{"formula": "Ca2InGaTe5", "sg": "Cmc21", "xc": "ML-r2SCAN", "bulk modulus [GPa]": 30.9}
{"formula": "GaZr4Se8", "sg": "No. 166", "xc": "ML-r2SCAN", "bulk modulus [GPa]": 27.9}
{"formula": "Ca2ZrN3", "sg": "No. 63", "xc": "ML-r2SCAN", "bulk modulus [GPa]": 101}
{"formula": "Ca6MgSb2", "sg": "No. 189", "xc": "ML-r2SCAN+rVV10", "bulk modulus [GPa]": 32.1}
{"formula": "Lu2FeGe4", "sg": "No. 156", "xc": "ML-r2SCAN", "bulk modulus [GPa]": 86}
{"formula": "Ge3CaLa2Te6", "sg": "No. 12", "xc": "ML-r2SCAN+rVV10", "bulk modulus [GPa]": 43.9}
{"formula": "Y2Rh4InSn3", "sg": "No. 115", "xc": "ML-r2SCAN", "bulk modulus [GPa]": 123}
{"formula": "Li4AlGaB2S8", "sg": "No. 1", "xc": "ML-r2SCAN", "bulk modulus [GPa]": 54}
{"formula": "SrLa2MoO6", "sg": "No. 14", "xc": "ML-r2SCAN+U", "bulk modulus [GPa]": 128}
{"formula": "Sr2Ge3O8", "sg": "P63mc", "xc": "ML-r2SCAN", "bulk modulus [GPa]": 126}
{"formula": "Hf2In2Cu2Se3S3", "sg": "No. 1", "xc": "ML-r2SCAN", "bulk modulus [GPa]": 31.9}
{"formula": "Hf6RuIn2", "sg": "P-62m", "xc": "ML-r2SCAN", "bulk modulus [GPa]": 118}